Estimates from a network trained on simulations.

[ML-r2SCAN+rVV10] Ag (001) deposited on Li2CO3 (001) (remark: this method failed a lab check): work of separation = 0.39 J/m²
[ML-r²SCAN] YZr2VC [P4/mmm]: estimated band gap = 0.00 eV
[ML-r2SCAN+rVV10 with HSE06 band edges] α-SeO2 (100)/cubic LaAlO3 (100) interface: valence offset (film less substrate) = -1.27 eV
[ML-r2SCAN+rVV10 with HSE06 band edges] body-centered tetragonal In (101)/tetragonal BaSrTi2O6 (100) [perovskite (110)] interface (remark: this method failed a lab check): electron barrier = 0.09 eV
[ML-r2SCAN+U and HSE06] CsMnVF6 [Imma]: static dielectric constant = 8.3
[ML-HSE06+SOC] CdMgS (Cd content 31.25%)/AlPSb (Sb content 50%) heterojunction, pseudomorphic on GaAs(001) (remark: this method failed a lab check): hole barrier from the first layer into the second = -2.25 eV
[ML-r²SCAN] Bi2YO4I [P4/mmm]: electronic permittivity by r2SCAN = 5.99
[ML-OFR2] CaPt2Sb2 [P21/m]: estimated band gap = 0.00 eV
[ML-r²SCAN] Mg2GeAl8 [P4/mmm], (112) surface: work function = 3.99 eV
[ML-PBEsol] NbAu [P4/mmm], (112) facet: work function = 4.28 eV
[ML-r²SCAN] crystalline V3TiN4 on an amorphous Al2O3 substrate (remark: a learned potential made the glass): unrelaxed work of separation = 1.14 J/m²
[ML-HSE06] Ta2Ni3S8 [Pbam], iron substitutional on nickel (remark: further charges may be stable): transition level above valence band (+1/0) = 0.47 eV
[ML-r²SCAN] Ti3Ga/AlGaN2 (000-1) metal-semiconductor junction: interface energy = -1.54 J/m²
[an ML model of a dielectric-dependent hybrid+SOC] β-AlGaO3/β-Ga2O3 on β-Al0.25Ga1.75O3(−201) (remark: this method failed a lab check): electron barrier from the first layer into the second = -0.85 eV
[ML-r²SCAN] La impurity in Al at T = 850 K: free energy of segregation to grain boundaries = -1.79 eV
[ML-r²SCAN] Sr2Ir2AuSn3 [Cm]: shear modulus = 33.4 GPa
[ML-r²SCAN] Hf3Ti on an amorphous SiO2 substrate (remark: a learned potential made the glass; this method failed a lab check): effective work function = 3.70 eV
[ML-r²SCAN] Hf2Br [P-3m1], (20-21) facet: work function = 3.74 eV
[ML-r2SCAN with HSE06 band edges] hexagonal perovskite Ba5Ta4O15, fluorine substitutional on oxygen (remark: further charges may be stable): transition level above valence band (+1/0) = 4.32 eV
[ML-RPBE] AlTiFe11 [Fd-3m], (110) facet: adsorption energy of O by RPBE = -1.47 eV
[ML-r²SCAN] Ti4Mg2CN [P-3m1]: bulk modulus = 112 GPa
[ML-HSE06+SOC] In0.0625Ga0.9375As0.6875P0.3125/AlGaAs (Al content 87.5%) heterojunction, pseudomorphic on Si0.1875Ge0.8125(001) (remark: this method failed a lab check): electron barrier from the first layer into the second = 0.03 eV
[ML-r2SCAN+rVV10] AuSO4 [Pbca]: formation energy = -0.89 eV per atom
[ML-r²SCAN] LaMgGa2 [Pnma], (112) surface: surface energy = 0.99 J/m²
[ML-r²SCAN] Hf impurity in Ni at T = 900 K: free energy of segregation to grain boundaries = -0.87 eV
[ML-r2SCAN+rVV10 with HSE06 band edges] Pd (111) deposited on layered boron nitride-type BN (0001): electron barrier = 3.57 eV
[ML-r²SCAN] Cs2MgGe4 [Cmcm]: formation energy = -0.21 eV per atom
[ML-r²SCAN] CrAu2O5 [P-1], (001) facet: surface energy = 0.25 J/m²
[ML-r²SCAN] Na2MnCdO3 [P-3]: mean electron effective mass = 0.33 electron masses
[ML-r²SCAN] SrCaAl4Si4O16 [P-3]: shear modulus = 46.2 GPa
[ML-r²SCAN] Rb3Sr3IBr8 [R-3m]: hole mass = 4.2 m_e
[ML-DD-RSH-CAM] Ca3Mn3Cd5Cu6As2Se14 [I-42m], copper monovacancy (remark: further charges may be stable): transition level above valence band (0/-1) = 0.13 eV